# Estimates from a network trained on simulations for known or invented materials (not simulated directly)

With ML-r2SCAN, we obtain for tetragonal PtCo2Ba3 [P4/mmm, #123] a predicted band gap with spin-orbit coupling of 0.00 eV. With ML-HSE06, we obtain for Cd4HgS5 [I-4] a predicted band gap with spin-orbit coupling of 1.69 eV.